Surrogate-model predictions

Crystal; Method; Remark; Result
Pnma NiGe(101) on Pnma SnSe(100); estimated r2SCAN+rVV10; this method failed a lab check: work of separation; work of interfacial separation 1.02 J/m²
P63/mmc Ti3Al(10-10) on I41/a BaMoO4(101); estimated r2SCAN+rVV10; this method failed a lab check: work of separation; work of interfacial separation 2.06 J/m²
Pt(111)–CdF2(110) interface; estimated r2SCAN+rVV10; this method failed a lab check: a work of adhesion's change between two substrates; work of separation (WoS) 0.99 J/m²
P6/mmm NbB2(10-11) on Pm-3m HfRu(100); estimated r2SCAN+rVV10; -; work of interfacial separation 4.07 J/m²